Output of a DFT surrogate for possibly hypothetical materials (not calculations)

At the ML-r²SCAN level, rhombohedral TlAsO₂ in R3̄m shows a predicted V(∂Eg^dir/∂V) of 2.38 eV.
According to ML-r²SCAN, Sc5Ga5Si2Ge3P5 in P2/m has a reflectivity for light of wavelength 550 nm of 48.1 %.
According to ML-r²SCAN, trigonal WPd₁₂Mn₆Ti₁₅Ta₂ in P3m1 has a minimum principal-axis bare plasma energy ħω_p,min of 1.70 eV.
According to ML-r2SCAN+rVV10, a neutral Ag vacancy defect in monoclinic NbAgCs₂TeS₃ in Cc has a total magnetic moment change ΔM upon vacancy formation of 0.648 μ_B.
According to ML-r2SCAN+rVV10, trigonal MgCl₂(0001)/tetragonal ZnF₂(100) has an interface dipole potential of -0.09 eV.
According to ML-r²SCAN, Sc3Pd2Ga in P4/mmm has an imaginary part of the interband dielectric function at 2 eV of 11.8.
At the ML-r²SCAN level, monoclinic Na₅SbO₅ in C2/m shows a me* along c of 0.41 m_e.
According to ML-r²SCAN, CrCoNi2 in Cmcm has a current spin polarization of 17 %.
According to ML-r²SCAN, trigonal MnNaSeO₆ in P3̄1c has a current spin polarization of 100 %.
According to ML-r²SCAN, Hf6GaSn in Pm-3 has an imaginary part of the interband dielectric function at 1 eV of 41.2.
At the ML-r2SCAN+rVV10 level, rhombohedral WHfCuO₆ in R3 shows a tensile modulus of 164 GPa.
According to ML-r2SCAN+rVV10, monoclinic CuNiO₇S₂ in P2₁/c has a mean-field estimate of the ordering temperature of 95 K.
According to ML-r²SCAN, orthorhombic NiSc₅In₆ in Immm has an imaginary part of the interband dielectric function at 1.25 eV of 26.1.
According to ML-r²SCAN, orthorhombic Fe₂TmGeC in Cmcm has a transverse speed of sound of 2.86 km/s.
At the ML-r²SCAN level, monoclinic Ca₁₄SrC₂₃ in C2/c shows a vib. free energy (298 K) of 52 meV/atom.
At the ML-r²SCAN level, monoclinic Ti₂PtBa₂ in C2/m shows a stiffness matrix element C33 of 44 GPa.
According to ML-r2SCAN+rVV10, PbLa2Br8 in C2/m has a density-of-states mass md* for holes of 2.77 m_e.
According to ML-r2SCAN+rVV10 with HSE06 band edges, the monoclinic Ir₄Si₅(001)/cubic InP(110) interface (remark: this method failed a lab check) has a p-type Schottky barrier height of 0.94 eV.
According to ML-r2SCAN+rVV10, tetragonal IrLa₅As₄ in I4/mmm has a reflectance at the dip of 33.7 %.
According to ML-r²SCAN, Sr3ZrSe5 in P-6m2 has a net magnetic moment μ of 0.000 μB per atom.
At the ML-r²SCAN level, orthorhombic LaSbO₄ in Cmcm shows a vm of 3.32 km/s.
According to ML-r²SCAN, weberite-type U₂Ba₂O₇ has a vib. free energy (1000 K) of -314 meV/atom.
At the ML-r2SCAN+rVV10 level, monoclinic V₂ZnSi₂₁O₄₈ in C2 shows an atomic volume of 13.4 Å³ per atom.
According to ML-r²SCAN, trigonal Pt₂SnInZn₂ in P3̄m1 has a reflectance at the dip of 54.2 %.